Properties predicted by machine learning (not simulated directly).

1. Rb5BrF4 [C2/m]: ML-r2SCAN+rVV10 shifted to the HSE06 gap onset of direct absorption at 10 per μm 7.2 eV